{"compound": "CsCrSe2", "space_group": "R3m", "system": "at 300 K", "method": "ML-r²SCAN", "κ_lat [W/(m·K)]": 3.7}
{"compound": "orthorhombic Ru2Ge3", "space_group": "Pbcn, #60", "system": "temp. 300 K", "method": "ML-r²SCAN", "κ_lat [W/(m·K)]": 2.82}
{"compound": "rhombohedral BeAlAsSe", "space_group": "R3m, #160", "system": "temp. 300 K", "method": "ML-r²SCAN", "κ_lat [W/(m·K)]": 60}
{"compound": "trigonal ordered Ga0.2Al0.8As", "space_group": "P3m1, #156", "system": "temp. 300 K", "method": "ML-r²SCAN+rVV10", "κ_lat [W/(m·K)]": 47}
{"compound": "rhombohedral MnGaPSe", "space_group": "R3m, #160", "system": "temp. 300 K", "method": "ML-r²SCAN+rVV10", "κ_lat [W/(m·K)]": 18.5}
{"compound": "Ca4Zn2W2Se9O3", "space_group": "P21/c", "system": "at 300 K", "method": "ML-r²SCAN", "κ_lat [W/(m·K)]": 0.95}
{"compound": "Pd2Ga2O7", "space_group": "Fd-3m", "system": "at 300 K", "method": "ML-r²SCAN", "κ_lat [W/(m·K)]": 8.2}
{"compound": "monoclinic BaAl3V3CrO14", "space_group": "C2/m, #12", "system": "temp. 300 K", "method": "ML-r²SCAN+U", "κ_lat [W/(m·K)]": 4.0}